A fitted model's guesses for materials that may not exist:

With ML-r2SCAN, we obtain for the (10-10) Gd<sub>3</sub>VSnO<sub>3</sub> surface [P-62m, no. 189] a surface energy γ of 1.1 J m⁻².

Calculations on Mg2BeZn2S5 [P-1] with ML-r2SCAN yield a B<sub>0</sub> of 71 GPa.

Calculations on Cr<sub>2</sub>Ti<sub>2</sub>O<sub>7</sub> [P-1, no. 2] with ML-HSEsol yield an ε<sub>s</sub> of 20.

With ML-r2SCAN, we obtain for Sn and Zr on each other's sites in ZrSnO<sub>4</sub> [I4<sub>1</sub>/amd, no. 141] (charge: 0) a total energy change on exchanging the positions of two nearby atoms of 1.1 eV.